Output of a DFT surrogate for possibly hypothetical materials (not simulated directly)

With ML-r2SCAN+U, we obtain for CrBaO3 (space group P21/m, monoclinic) a hole mass of 4.4 m_e.
Calculations on C15H15BrN4 (space group P21/m, monoclinic) with ML-r2SCAN+rVV10 yield a hole mass of 7.2 m_e.
With ML-r²SCAN, we obtain for ZnSnB2O6 (space group R-3, rhombohedral) a hole mass of 2.12 m_e.
Calculations on VLiCl5 (space group C2/c, monoclinic) with ML-r2SCAN+rVV10 yield a hole mass of 4.1 m_e.
With ML-r2SCAN+rVV10, we obtain for SnLiS3 (space group R-3, rhombohedral) a hole mass of 1.65 m_e.
Calculations on C8H20F6N4O6PRh2 (space group P-1, triclinic) with ML-r2SCAN+rVV10 yield a hole mass of 18.1 m_e.
With ML-r2SCAN+rVV10, we obtain for USe2Cl2 (space group P-1) a hole mass of 7.9 m_e.
With ML-r²SCAN, we obtain for Nb3TiLaO11 (space group C2, monoclinic) a hole mass of 3.18 m_e.